Estimates from a network trained on simulations for known or invented materials (not first-principles results)

Calculations on the Ga (010)–single-layer GeSe interface with ML-r²SCAN+rVV10 yield a Wad (unrelaxed) of 1.20 J m⁻².
With ML-r2SCAN meta-GGA, we obtain for Ag13Pd2 (P-1, no. 2) an unscreened plasma frequency of 7.03 eV.